# A fitted model's guesses (not simulated directly)

Within ML-r2SCAN+D3, amorphous GeTe (atomic ratio Ge:Te = 9:91) (remark: a learned potential made the glass) is found to have an estimated gap without tail states of 0.87 eV.